Machine-learning estimates, not calculations

[surrogate HSE06] ordered Hf0.5Zr0.5O2 (Pc, monoclinic), La_Zr–Va_Hf, chemically ordered alloy (remark: shallow levels aren't counted): trap level E_t − E_v (0/-) = 1.08 eV
[ML-predicted r²SCAN] Y2O3 (Ia-3), Ni migration by the interstitial mechanism, bixbyite, charge +1: migration barrier = 0.92 eV
[surrogate HSE06] monoclinic ZrO2 (P21/c), Nb on Zr's site next to interstitial Cu (remark: shallow levels aren't counted): trap level E_t − E_v (3+/2+) = 2.09 eV
[ML-estimated HSE06] low quartz (silica), Cd_Si–N_O (remark: shallow levels aren't counted): trap level E_t − E_v (2+/+) = 1.1 eV
[estimated HSE06] hexagonal boron nitride, Be_B–Fe_B: E_b ((Be_B-Fe_B)^+ from Be_B^0 + Fe_B^+, > 0 is attractive) = 1.03 eV
[surrogate HSE06] corundum (alumina), Sr_Al–Cr_i: E_b ((Sr_Al-Cr_i)^3+ from Sr_Al^0 + Cr_i^3+, > 0 is attractive) = 0.93 eV
[ML-HSE06] α-gallium nitride, I_N–Cu_i: E_b ((I_N-Cu_i)^3+ from I_N^2+ + Cu_i^+, > 0 is attractive) = -0.63 eV
[estimated HSE06] zincblende gallium antimonide, Al_Ga–Va_Ga: E_b (neutral defects, > 0 is attractive) = 0.07 eV
[ML-predicted r²SCAN] SiGe (F-43m), Cr migration by the interstitial mechanism, ordered zinc-blende, charge 0: migration barrier = 0.72 eV
[estimated r²SCAN] zincblende gallium phosphide (F-43m, cubic), migration of the Pd interstitial, doubly positive: migration barrier = 0.78 eV
[ML-HSE06] rutile TiO2 (P42/mnm), C on Ti's site next to Nb on Ti's site: E_b (neutral defects, > 0 is attractive) = 0.22 eV
[ML-HSE06] zinc-blende GaAs (F-43m), Fe on Ga's site next to O on As's site: E_b (neutral defects, > 0 is attractive) = 1.49 eV